1. Al4SiC4 in P63mc, Ho on Al's site: ML-r2SCAN with HSE06 band edges (remark: further charges may be stable; 4f levels left out) (0/+) CTL above the VBM 0.2 eV
2. tetragonal Cu₂WS₄ in I4̄2m, Ta_W center, in the growth limit that most favours this defect: ML-r2SCAN+rVV10 with HSE06 band edges (remark: further charges may be stable) formation energy (EF = Eg/2) 0.1 eV
3. hexagonal HoMgIn(101̄0) slab in P6̄2m: ML-BEEF-vdW, on RPBE's structures E_ads(H) from BEEF-vdW -0.8 eV
4. rhombohedral CaAu₄MnAl₂ in R3̄m: ML-DFT (r2SCAN) free-carrier plasma frequency 5.3 eV